Estimates for ideal, clean interfaces

Pmmn Ag3Sn(100) on Pnma Cr3C(010)
functional: ML-r2SCAN+rVV10
work of separation: 3.3 J/m^2